These calculated values have been blurred a little, so none is exact.

Property: transition level ε(−/0) measured from the VBM; system: an iron-for-aluminum substitution in AlN (aluminum nitride); approximate PBE0 value: about 4.26 eV.
In the case of an aluminum-for-boron substitution neighboring a silicon-for-boron substitution in h-boron nitride (#194), the transition level ε(0/+) measured from the VBM from approximate r²SCAN is about 2.26 eV.
If approximate PBE0 is used for Al on In's site next to Zn on In's site in bixbyite In2O3 (Ia-3) (remark: the host may rearrange around Al_In–Zn_In(+1)), the resulting transition level ε(0/+) measured from the VBM is about 1.45 eV.
Property: transition level ε(+/2+) measured from the VBM; system: a hafnium-for-aluminum substitution neighboring a magnesium-for-aluminum substitution in rhombohedral lanthanum aluminate; approximate HSE value: about 0.29 eV.
For a germanium-for-zirconium substitution neighboring a strontium-for-zirconium substitution in monoclinic zirconia, we find the approximate HSE transition level ε(4−/2−) measured from the VBM to be about 3.87 eV.
The entry for a strontium-for-hafnium substitution neighboring a copper interstitial defect in monoclinic hafnium oxide (#14) (remark: the host may rearrange around Sr_Hf–Cu_i(-3)) records the approximate PBE0 transition level ε(3−/−) measured from the VBM as about 5.6 eV.
Note on a zirconium-for-gallium substitution neighboring a gallium-site vacancy in beta-gallium oxide (remark: Zr_Ga–v_Ga(+2) can rearrange into a lower defect; the host may rearrange around Zr_Ga–v_Ga(+2); the host may rearrange around Zr_Ga–v_Ga(+1); Zr_Ga–v_Ga can rearrange into a lower defect): transition level ε(+/2+) measured from the VBM with approximate HSE is about 0.56 eV.
Checked the approximate r²SCAN transition level ε(+/2+) measured from the VBM for a manganese-for-gallium substitution neighboring an oxygen-for-nitrogen substitution in GaN (gallium nitride) and got about 0.27 eV.
The approximate PBE0 prediction for the transition level ε(2+/3+) measured from the VBM of F on O's site next to interstitial N in monoclinic HfO2 (P21/c) (remark: F_O–N_i can rearrange into a lower defect) is about 2.54 eV.
Going by approximate HSE, the transition level ε(−/+) measured from the VBM for N on O's site next to Sn on Hf's site in monoclinic HfO2 (P21/c) should be about 2.11 eV.
